CsAl<sub>5</sub>S<sub>8</sub> in C2/m, monoclinic by ML-r²SCAN shifted to the HSE06 gap => zero-frequency electronic birefringence Δn(0) 0.04
Lu<sub>2</sub>CuGe in P2<sub>1</sub>/m, monoclinic by ML-r2SCAN meta-GGA => current spin polarization 24 %